ML estimates for real and hypothetical materials:

non-crystalline 67Al2O3-17La2O3-16Y2O3 (mol%) by ML-r2SCAN+rVV10 (remark: a learned potential made the glass) => mean coordination of the cations 5.18